Surrogate-model predictions for real and hypothetical materials.

Calculations on Ta2AlC (0001) deposited on Ba2OTe (001) with ML-r2SCAN+rVV10 (remark: this method failed a lab check) yield a work of separation W_sep of 1.0 J m-2.
With ML-r2SCAN+rVV10, we obtain for LaYO3 (100) deposited on MoSe2 (0001), lattice match 2 (remark: this method failed a lab check) a work of separation W_sep of 0.4 J m-2.
Calculations on YTaO4 (010) deposited on TiN (100) with ML-r2SCAN+rVV10 (remark: this method failed a lab check) yield a work of separation W_sep of 1.1 J m-2.
Calculations on Fm-3m HfN(100) on C2/m MnPS3(001) with ML-r2SCAN+rVV10 (remark: this method failed a lab check) yield a work of separation W_sep of 1.3 J m-2.
With ML-r2SCAN+rVV10, we obtain for Cmc21 SrBi2Ta2O9(110) on R-3c TeO3(0001), fit 2 (remark: this method failed a lab check) a work of separation W_sep of 2.3 J m-2.
Calculations on I4/mmm Gd2BiO2(103) on R-3c GaF3(0001) with ML-r2SCAN+rVV10 (remark: this method failed a lab check) yield a work of separation W_sep of 2.1 J m-2.
Calculations on PrScO3 (101) deposited on Hf5Te4 (110) with ML-r2SCAN+rVV10 (remark: this method failed a lab check) yield a work of separation W_sep of 1.4 J m-2.
Calculations on SrZn2As2 (0001) deposited on TiSi (001) with ML-r2SCAN+rVV10 (remark: this method failed a lab check) yield a work of separation W_sep of 1.6 J m-2.
Calculations on Bi2In4S9 (101) deposited on RbLaS2 (0001) with ML-r2SCAN+rVV10 (remark: this method failed a lab check) yield a work of separation W_sep of 0.6 J m-2.
With ML-r2SCAN+rVV10, we obtain for MgTe (11-20) deposited on InBO3 (10-11) (remark: this method failed a lab check) a work of separation W_sep of 1.0 J m-2.
With ML-r2SCAN+rVV10, we obtain for Pnnm CaCl2(110) on P63/mmc Ru(0001), fit 2 (remark: this method failed a lab check) a work of separation W_sep of 0.9 J m-2.
Calculations on Pnma SrGd2O4(001) on Cmcm BaPdS2(010) with ML-r2SCAN+rVV10 (remark: this method failed a lab check) yield a work of separation W_sep of 0.7 J m-2.
Calculations on TaBO4 (100) deposited on Ni2Si (001) with ML-r2SCAN+rVV10 (remark: this method failed a lab check) yield a work of separation W_sep of 1.5 J m-2.
Calculations on Te4O9 (0001) deposited on KCuO2 (010) with ML-r2SCAN+rVV10 (remark: this method failed a lab check) yield a work of separation W_sep of 0.3 J m-2.
Calculations on MgTiO3 (0001) deposited on Hf (0001), lattice match 4 with ML-r2SCAN+rVV10 (remark: this method failed a lab check) yield a work of separation W_sep of 2.5 J m-2.
Calculations on cubic CuI (100) deposited on Ge (100) with ML-r2SCAN+rVV10 (remark: this method failed a lab check) yield a work of separation W_sep of 0.9 J m-2.
Calculations on RhSi (111) deposited on HoAs (100) with ML-r2SCAN+rVV10 (remark: this method failed a lab check) yield a work of separation W_sep of 2.1 J m-2.
Calculations on Pmc21 ScAlN2(010) [wurtzite (10-10)] on Fm-3m Li2O(111) with ML-r2SCAN+rVV10 (remark: this method failed a lab check) yield a work of separation W_sep of 1.3 J m-2.
Calculations on KMgH3 (110) deposited on SrTiO3 (110) with ML-r2SCAN+rVV10 (remark: this method failed a lab check) yield a work of separation W_sep of 2.0 J m-2.
With ML-r2SCAN+rVV10, we obtain for W2C (010) deposited on Ba3V2O8 (01-15) (remark: this method failed a lab check) a work of separation W_sep of 1.9 J m-2.
With ML-r2SCAN+rVV10, we obtain for Pmn21 AgCu2PS4(110) on Amm2 BaTiO3(100), fit 2 (remark: this method failed a lab check) a work of separation W_sep of 0.5 J m-2.
Calculations on RuB2 (100) deposited on RbLuO2 (0001) with ML-r2SCAN+rVV10 (remark: this method failed a lab check) yield a work of separation W_sep of 0.6 J m-2.
With ML-r2SCAN+rVV10, we obtain for CdCl2 (0001) deposited on Sb2TeSe2 (0001) (remark: this method failed a lab check) a work of separation W_sep of 0.2 J m-2.
With ML-r2SCAN+rVV10, we obtain for TiCoSb (110) deposited on As2Se3 (010) (remark: this method failed a lab check) a work of separation W_sep of 1.5 J m-2.
With ML-r2SCAN+rVV10, we obtain for F-43m BAs(110) on C2/c LaNbO4(010) (remark: this method failed a lab check) a work of separation W_sep of 0.7 J m-2.
With ML-r2SCAN+rVV10, we obtain for P63/mmc NiSb(10-10) on Pm-3n Nb3Sn(100), fit 2 (remark: this method failed a lab check) a work of separation W_sep of 2.7 J m-2.
With ML-r2SCAN+rVV10, we obtain for TiS2 (0001) deposited on InGaAs2 (100) [zincblende (110)] (remark: this method failed a lab check) a work of separation W_sep of 0.3 J m-2.
Calculations on Fd-3m MgRh2O4(111) on Fm-3m Rh(111) with ML-r2SCAN+rVV10 (remark: this method failed a lab check) yield a work of separation W_sep of 2.6 J m-2.
Calculations on Pm-3m TiRu(100) on I-42d CuInSe2(110) with ML-r2SCAN+rVV10 (remark: this method failed a lab check) yield a work of separation W_sep of 2.7 J m-2.
With ML-r2SCAN+rVV10, we obtain for PdHg (101) deposited on BaTiF6 (01-12) (remark: this method failed a lab check) a work of separation W_sep of 0.3 J m-2.
Calculations on Pt5Se4 (001) deposited on CuInS2 (103) with ML-r2SCAN+rVV10 (remark: this method failed a lab check) yield a work of separation W_sep of 0.9 J m-2.
Calculations on CaAg (111) deposited on InP (110) with ML-r2SCAN+rVV10 (remark: this method failed a lab check) yield a work of separation W_sep of 1.5 J m-2.